Estimated by a model fitted to DFT

Formula; Space group; Case; Method; Remark; (3+/+) defect level above the top of the valence band [eV]
rutile SnO2; P42/mnm; As on Sn's site next to C on O's site; surrogate DFT-HSE06; shallow levels aren't counted; 2.11